Estimated by a model fitted to DFT

* CuAl₂(101) on a WC(101̄1) substrate: ML-r2SCAN+rVV10 work of separation 3.52 J/m²
* NiS(112̄0) on a Cs₂GeF₆(111) substrate: ML-r2SCAN+rVV10 (remark: this method failed a lab check: work of separation) work of separation 0.22 J/m²
* Sb₂Te(0001) on a Ti₅Al₂C₃(0001) substrate: ML-r2SCAN+rVV10 work of separation 2.54 J/m²
* ZrNi₃(0001) on a TaN(101̄0) (P6̄2m) substrate: ML-r2SCAN+rVV10 work of separation 3.96 J/m²
* Pd₃Sn(111) on an YSe(100) substrate: ML-r2SCAN+rVV10 work of separation 1.93 J/m²
* Pd₄S(001) on a TcP₃(100) substrate: ML-r2SCAN+rVV10 (remark: this method failed a lab check: work of separation) work of separation 3.05 J/m²
* HfB₁₂(111) on a body-centered cubic W(111) substrate: ML-r2SCAN+rVV10 work of separation 5.77 J/m²
* Nb₆C₅(111̄) on a Li(100) substrate: ML-r2SCAN+rVV10 work of separation 2.45 J/m²